Machine-learning estimates, not calculations

crystal  case  method  pair binding energy for a Fermi level at the host's own trapped hole's level [eV]
baddeleyite-type HfO2  Ba_Hf-V_Hf complex  ML-predicted HSE06  1.41